| crystal | symmetry | method | interband ε2 at 0.5 eV |
|---|---|---|---|
| Ag1 Al2 La1 | Cmcm, no. 63 | ML-r²SCAN | 43.5 |